README: all listed values are machine-learned estimates of what the stated method would give and should not be cited as calculations or measurements. Some random noise has been added.

As for an extra carbon atom between lattice sites bound to a cluster of one Mg substituted next to a vacancy in Ge (remark: all defects neutral), the binding energy of the added interstitial with ML-estimated hybrid DFT (HSE06) comes out at 4.0 eV.
With ML-estimated hybrid DFT (HSE06), the trap binding energy (last interstitial only, all species neutral, positive if trapped) for a dopant-vacancy complex of composition In2V in Ge with an interstitial carbon atom attached is 4.1 eV.
For interstitial platinum trapped by a vacancy with one B on neighbouring lattice sites in germanium, the interstitial trapping energy (energy before capture minus energy after, neutral charge states throughout) expected from ML-estimated hybrid DFT (HSE06) is about 4.4 eV.
Property: binding energy (neutral defects, > 0 is attractive); system: boron on a lattice site complexed with nitrogen on a lattice site in α-Ge; ML-estimated hybrid DFT (HSE06) value: 0.7 eV.
The ML-estimated hybrid DFT (HSE06) data give the incremental binding energy (separate cluster and interstitial minus the combined complex, all neutral) for a dopant-vacancy complex of composition SV in germanium with an interstitial copper atom attached as 3.20 eV.
With the ML-estimated hybrid DFT (HSE06) functional, the trapping energy (energy released when the neutral cluster binds one more neutral interstitial) for a single lithium interstitial bound to the dopant-decorated vacancy Sn2V in silicon works out to 0.9 eV.
According to ML-estimated hybrid DFT (HSE06), the binding energy E<sub>b</sub> for neutral pair from neutral constituents (isolated defects minus complex) for Sn on Ge's site next to interstitial Ta in zinc-blende SiGe (F-43m, an ordered alloy) equals 0.3 eV.
The ML-estimated hybrid DFT (HSE06) number for the E_b for neutral defects (isolated defects minus complex) of the complex formed by the chlorine interstitial and a substitutional cobalt dopant in germanium is 0.9 eV.
The pair binding energy for neutral pair from neutral constituents (isolated defects minus complex) that ML-estimated hybrid DFT (HSE06) assigns to fluorine substituting for germanium paired with strontium substituting for silicon in zincblende Si0.5Ge0.5 (ordered alloy phase) is 3.8 eV.
Question: For the defect in Ge (germanium) made by adding an extra nitrogen atom between lattice sites to a vacant site bordered by one Mg in substitutional positions, what is the trapping energy (energy released when the neutral cluster binds one more neutral interstitial) in ML-estimated hybrid DFT (HSE06)? Answer: about 3.2 eV.
ML-estimated hybrid DFT (HSE06) puts the interstitial binding energy (relative to the existing neutral cluster and a distant neutral interstitial, positive if bound) for titanium at an interstitial site added to the Ge3V complex in Si-I at 2.9 eV.
System: interstitial Li next to interstitial vanadium in diamond-cubic Ge (Fd-3m); functional: ML-estimated hybrid DFT (HSE06); complex binding energy (positive = bound) for neutral defects: 1.0 eV.
Question: For the F(i)–Ag(Si) pair in silicon, what is the pair binding energy for neutral pair from neutral constituents (positive means attraction) in ML-estimated hybrid DFT (HSE06)? Answer: 1.4 eV.
Turning to a defect pair of S at a substitutional site and the N interstitial in silicon (Si), the ML-estimated hybrid DFT (HSE06) binding energy (isolated defects minus complex) for neutral pair from neutral constituents amounts to 1.47 eV.
Property: attachment energy (one extra neutral interstitial joining a neutral cluster, positive if bound); system: silicon-I containing interstitial lithium attached to a vacant site bordered by four C in substitutional positions; ML-estimated hybrid DFT (HSE06) value: 3.2 eV.
Based on ML-estimated hybrid DFT (HSE06), the overall binding energy for the dopant-decorated vacancy MgGa3V in diamond cubic Si (Fd-3m) (remark: all defects neutral) is estimated at 6.17 eV.
The association energy (neutral defects, positive if bound) that ML-estimated hybrid DFT (HSE06) assigns to a nearest-neighbor Mg_Si–Be_Si pair in diamond cubic silicon is 1.7 eV.
According to ML-estimated hybrid DFT (HSE06), the overall cluster binding energy (all species neutral, positive when more stable than the fully separated parts) for a single MgAl3V defect in diamond cubic silicon equals 5.38 eV.
